We used a machine-learned model to estimate what the named method would give for every value below; these are not calculations or measurements. Some random noise has been added.

[ML-DFT-HSE06] The binding energy of the complex for neutral defects (isolated defects minus complex) for the arsenic–tungsten complex ($\mathrm{As_{O}}$–$\mathrm{W_{i}}$) in α-tin monoxide is 0.4 eV.
For a vacancy of Se next to interstitial F in 2H-WSe2 (P63/mmc), the binding energy of the complex for neutral pair from neutral constituents (positive means attraction) expected from ML-DFT-HSE06 is 3.4 eV.
Note that the ML-DFT-HSE06 binding energy of the complex (isolated defects minus complex) for neutral defects for Ge on Ti's site next to Si on O's site in anatase TiO2 (I41/amd) is about 0.5 eV.
For the lanthanum-yttrium pair (La_Zn–Y_Zn) in zinc-blende ZnSe (F4̄3m), the ML-DFT-HSE06 binding energy (positive if they attract) (between neutral defects) is 0.3 eV.
The ML-DFT-HSE06 number for the pairing energy (positive if bound) for neutral pair from neutral constituents of interstitial Ag next to interstitial Ru in alpha-quartz GeO2 (P3121) is 0.7 eV.
